A fitted model's guesses for known or invented materials

We ran ML-r²SCAN on a-HfO2 covered by crystalline Ta3YN4 (remark: a learned potential made the glass) and found that its unrelaxed interfacial separation energy per unit area is 1.83 J/m².
When the BaIn2F8(100) surface in C2, no. 5 (from the bulk band edges) is calculated with ML-r²SCAN, the IP is 9.65 eV.
When the (301) surface of Rb2HgS2 in I4/mmm (from the bulk band edges) is calculated with ML-r²SCAN, the IP is 4.44 eV.
When Tl2HgSiS4 in I-42m, no. 121 is calculated with ML-r²SCANh (remark: without LO-TO splitting), the highest-frequency Γ mode without LO–TO splitting is 511 cm⁻¹.
When Ta4SmS4 in I4/mcm, no. 140 is calculated with ML-r²SCAN, the enthalpy of formation is -1.12 eV per atom.
We ran ML-r²SCAN on MnPd6Bi in Fm-3m, no. 225 and found that its Drude plasma energy ħΩ_p is 2.96 eV.
When BeCd2Te2Se in P1, no. 1 is calculated with ML-r²SCAN, the r2SCAN electronic dielectric constant is 7.12.
When Sc2Ti3O9 in C2/m, no. 12 is calculated with ML-r²SCAN+rVV10, the estimated bandgap is 2.38 eV.
We ran ML-r²SCAN on amorphous Nb36Ge14Se50 (remark: a learned potential made the glass) and found that its ε(0) is 16.8.
We ran ML-r²SCAN on Na3VO2S2 in Pbca, no. 61 and found that its G is 16.8 GPa.
We ran ML-r²SCAN on the Ga5Ge2Bi(001) surface in C2/m, no. 12 and found that its WF is 4.27 eV.
We ran an ML model of a dielectric-dependent hybrid+SOC on β-Al0.5In0.5GaO3/β-Al0.75In0.25GaO3 grown on β-Al1.25In0.25Ga0.5O3(−201) (remark: this method failed a lab check) and found that its band offset CBM(β-Al0.75In0.25GaO3) − CBM(β-Al0.5In0.5GaO3) is 0.46 eV.